Estimated by a model fitted to DFT

| Formula | Theory | Remark | Work of separation W_sep [J m⁻²] |
|---|---|---|---|
| NbC(100) grown on CrO2(100) | ML-estimated r²SCAN+rVV10 | - | 1.66 |
| Ag(001)/Ni2Si(210) (Co2Si type) | ML-estimated r²SCAN+rVV10 | this method has passed no lab check, and failed one on pairs that react | 2.39 |
| Fm-3m TiC(100) on P-43m Cu3NbSe4(100) | ML-estimated r²SCAN+rVV10 | this method failed a lab check: work of separation | 0.88 |
| CuZn(110) on Bi2O3(−101) (bismite structure) | ML-estimated r²SCAN+rVV10 | this method failed a lab check: a work of adhesion's change between two substrates | 0.82 |
| La(001)/Nb-ended Nb2AlC(0001) (211 MAX type) | ML-estimated r²SCAN+rVV10 | this method has passed no lab check, and failed one on pairs that react | 2.89 |
| Sr2Sn(100) grown on AlInN2(010) [wurtzite (10-10)] | ML-estimated r²SCAN+rVV10 | - | 1.77 |
| Pm-3m TiIr3(110) on R-3 ZnSnF6(01-12) | ML-estimated r²SCAN+rVV10 | this method failed a lab check: work of separation | 1.14 |
| IrO2(100) grown on RuO2(110) | ML-estimated r²SCAN+rVV10 | - | 1.3 |
| I4/m Nb5Te4(110) on Cmce Ga(111) | ML-estimated r²SCAN+rVV10 | - | 0.87 |
| MgGeAs2(110) grown on Li2S(110) | ML-estimated r²SCAN+rVV10 | - | 1.05 |
| Ga(010)/Ni2Si(210) (Co2Si type) | ML-estimated r²SCAN+rVV10 | this method has passed no lab check, and failed one on pairs that react | 2.66 |
| Ba2HfS4(001) grown on NaHoS2(10-14) | ML-estimated r²SCAN+rVV10 | - | 0.52 |
| ThN(100) grown on Sn(101) | ML-estimated r²SCAN+rVV10 | - | 1.69 |
| WSi2(001) grown on In2O3(100) | ML-estimated r²SCAN+rVV10 | this method failed a lab check: work of separation | 2.04 |
| Fm-3m CrN(100) on P4/nmm SrHCl(001) | ML-estimated r²SCAN+rVV10 | - | 0.53 |
| ThP(100) grown on Rh(100) | ML-estimated r²SCAN+rVV10 | - | 3.99 |
| Dy(10-10) grown on LaZn(110) | ML-estimated r²SCAN+rVV10 | - | 1.91 |
| P4/nmm PaAs2(001) on Pnma SrNbO3(010) | ML-estimated r²SCAN+rVV10 | - | 1.8 |
| Cu2GeTe3(010) grown on cubic TaN(100) | ML-estimated r²SCAN+rVV10 | - | 0.91 |
| P63/mmc Sr(0001) on R-3m RbLuO2(10-14) | ML-estimated r²SCAN+rVV10 | this method failed a lab check: work of separation | 0.48 |
| P4/nmm ThOTe(001) on P-4m2 InGaAs2(001) [zincblende (100)] | ML-estimated r²SCAN+rVV10 | - | 0.54 |
| SrN2O6(100) grown on WO3(001) | ML-estimated r²SCAN+rVV10 | - | 0.7 |
| Pa-3 CuS2(100) on C2/m SrBi2O4(100) | ML-estimated r²SCAN+rVV10 | this method failed a lab check: work of separation | 0.34 |
| Pd(001) on Si2N2O(010) (sinoite structure) | ML-estimated r²SCAN+rVV10 | this method failed its lab check | 2.16 |